Provenance: each value below was estimated by a machine-learned model emulating the named method, and none was calculated or measured. Some random noise has been added.

For the dopant segregation energy (best interface site relative to the semiconductor interior, negative if the interface is preferred) of S on a host lattice site located at the Si(110)/LaIr2 boundary (remark: an idealized interface), ML-predicted r2SCAN yields about -2.6 eV.
Turning to Ru(0001) in contact with LiTaO3(10-10) (lithium niobate structure) across an interface containing F at a dose of 1.1e15 cm^-2 (remark: not checked against measurements), the ML-predicted r2SCAN work of separation (relaxed, with the impurity staying on whichever surface gives the lower energy) amounts to 1.0 J/m².
If you need the pairing energy (isolated neutral defects minus neutral pair, positive if bound) for Br occupying one C site and an extra O atom between lattice sites in adjacent positions in the C lattice, ML-predicted HSE06 gives 4.02 eV.
Within the ML-predicted HSE06 approximation, the defect-pair binding energy (all species neutral, positive for attraction) for the C-on-O substitution as a nearest neighbour of an empty O lattice site in Y2O3 (Ia-3) takes the value 3.3 eV.
The ML-predicted r2SCAN value of the interface segregation energy (referenced to the dopant inside the semiconductor, negative if the best interface site attracts it) for the Ta_i defect at the boundary between Si(001) and a film of LaB6 (remark: an idealized interface) is about -2.23 eV.
For Ag on the B sublattice directly beside the Fe interstitial in BAs, ML-predicted HSE06 gives the neutral complex binding energy as about 2.31 eV.
Within the ML-predicted r2SCAN approximation, the interfacial work of separation (both surfaces relaxed, impurity retained by the one that binds it more strongly) for the Cd(0001)/MoSi2(110) (molybdenum disilicide structure) stack with H at a dose of 7.6e14 cm^-2 between the layers (remark: not checked against measurements) takes the value about 0.6 J/m2.
We consider one Zn atom in place of a host Si atom at the HfIr3/SiGe(110) interface (remark: an idealized interface), for which the ML-predicted r2SCAN solute segregation energy (energy with the dopant at its preferred interface site less that with it in the semiconductor) is -0.68 eV.
